According to ML-DFT (r2SCAN), a dilute W solute in Ta [Im-3m] has a heat of solution ΔH_sol from the pure element of -0.17 eV.
According to ML-DFT (r2SCAN), the a-SiO2/a-HfO2 interface with Nb–Zr oxide interlayer (cation ratio 75:25) (remark: a learned potential made the glass; this method failed a lab check; the HfO2 is largely crystalline) has a threshold voltage shift of -0.163 V.
According to ML-DFT (r2SCAN), trigonal Sc8Ni2Ru [P-3, no. 147] has a G-modulus of 24.7 GPa.
At the ML-r²SCAN+rVV10 level, trigonal CuV2Se4 [P3, no. 143] shows a formation energy of -0.75 eV atom⁻¹.
At the ML-RPBE level, rhombohedral Ca4CeMn3O12(01-12) surface [R-3m, no. 166] shows a RPBE adsorption energy of CO of -0.73 eV.
According to ML-DFT (r2SCAN), TiMoNi4 [C2/m] has a plasma frequency of 4.16 eV.
At the ML model of the study of adsorption in HSE06 (starting from r²SCAN's structures) level, cubic Au5Sn8(110) surface [I-43m, no. 217] shows a HSE06 adsorption energy of NH3 of -0.56 eV.
At the ML-r²SCAN+U level, Ni2HfSnO6 [R3] shows a bulk modulus B_0 of 195 GPa.
At the ML-DFT (r2SCAN) level, a-Sr–Al–Si–Ta–O (15.5 at.% Sr, 12.7 at.% Al, 6 at.% Si, 5.6 at.% Ta and 60.3 at.% O) (remark: a learned potential made the glass) shows an energy of formation of -3.18 eV atom⁻¹.
At the ML-DFT (r2SCAN) level, trigonal AgHgAlF6 [P-31c, no. 163] (remark: without LO-TO splitting) shows a highest phonon wavenumber at q = 0 (without LO–TO splitting) of 582 cm-1.
At the ML-r²SCAN+rVV10 with HSE06 band edges level, Rh(111) on SiC(110) (zinc blende structure) shows an electron Schottky barrier of 0.90 eV.
According to ML-hybrid DFT (HSE06), Zr4NICl4 [C2/m] has a predicted VBM–CBM gap of 0.07 eV.
According to ML-DFT (r2SCAN), a-GeAsTe (atomic ratio Ge:As:Te = 15:55:30) (remark: a learned potential made the glass) has a static dielectric constant of 19.5.
According to ML-HSE06+SOC, AlAs0.6875P0.3125/In0.3125Ga0.6875P on GaAs(001) (remark: this method failed a lab check) has a conduction-band edge of In0.3125Ga0.6875P above that of AlAs0.6875P0.3125 of 0.28 eV.
At the ML-r²SCAN+U level, neutral Vac_O in triclinic AuSeO4 [P-1, no. 2] (O-rich) shows a defect formation energy of 0.80 eV.
At the ML-HSE06+SOC level, a GaAs/In0.3125Al0.6875As0.125P0.875 heterostructure, strained to InP (001) (remark: this method failed a lab check) shows a valence-band edge of GaAs above that of In0.3125Al0.6875As0.125P0.875 of 0.67 eV.
At the ML-r²SCAN+rVV10 level, the rutile-type MgF2 (101)–Ru (0001) interface (remark: this method failed a lab check) shows an ideal work of separation (W_sep) of 0.68 J m-2.
According to ML-r²SCAN+rVV10, ScNbO4 (010) with a Se (10-10) overlayer (remark: this method failed a lab check) has a separation work of 0.35 J m-2.
According to ML-r²SCAN on a learned potential's paths, vacancy-mediated O self-diffusion in monoclinic Sc5CO5 [C2/m, no. 12] (path: the easiest) has a migration barrier E_m of 2.56 eV.
At the ML-r²SCAN+D3 level, a-TeSe (atomic ratio Te:Se = 59:41) (remark: a learned potential made the glass) shows an energy of formation of 0.09 eV atom⁻¹.
At the ML-DFT (r2SCAN) level, amorphous ZrO2 covered by largely disordered TiTl (remark: a learned potential made the glass) shows a W_sep (unrelaxed) of 2.38 J m-2.
According to ML-r²SCAN+rVV10, amorphous Si56N28Al9Zr7 oxide (remark: a learned potential made the glass) has a formation energy E_f of -2.66 eV atom⁻¹.
According to ML-DFT (r2SCAN), monoclinic TiMnRhGa [C2, no. 5] has a G-modulus of 54 GPa.
At the ML-r²SCAN+rVV10 level, SrO (100) with a LaYO3 (100) overlayer, coincidence cell 2 (remark: this method failed a lab check) shows a separation work of 0.78 J m-2.
According to ML-HSE06+SOC, an Al0.75Ga0.25As0.5P0.5/Ga0.1875In0.8125P heterostructure, strained to GaAs (001) (remark: this method failed a lab check) has a conduction-band edge of In0.8125Ga0.1875P above that of Al0.75Ga0.25As0.5P0.5 of -0.12 eV.
At the ML-r²SCAN+rVV10 with HSE06 band edges level, single-layer SnS supported on Al (110) (remark: this method failed a lab check) shows an electron Schottky barrier of 0.75 eV.
According to ML-DFT (r2SCAN), a-Si–Mg–Y–O–N (29.3 at.% Si, 8 at.% Mg, 2.8 at.% Y, 37.7 at.% O and 22.1 at.% N) (remark: a learned potential made the glass) has an energy of formation of -2.22 eV atom⁻¹.
At the ML-r²SCAN+rVV10 level, the BaO-terminated cubic perovskite-type BaZrO3 (001)–W (110) interface (remark: this method failed a lab check) shows an ideal work of separation (W_sep) of 1.01 J m-2.
At the ML-r²SCAN+rVV10 level, bilayer PdO2 (remark: this method failed a lab check) shows an interfacial work of separation of 0.384 J m-2.
At the ML-DFT (r2SCAN) level, orthorhombic CdGaSb3 [Pna21, no. 33] shows a static k value of 18.4.
At the ML-HSE06+SOC level, a GaP/GaAs heterostructure, strained to Ge (110) (remark: this method failed a lab check) shows a conduction-band edge of GaAs above that of GaP of -0.11 eV.
According to ML-r²SCAN, quasi-harmonic to first order, hexagonal Li2Al5FeCu2 [P-6m2, no. 187] has a mean linear thermal expansion coefficient at 300 K from r2SCAN of 16.3 ppm/K.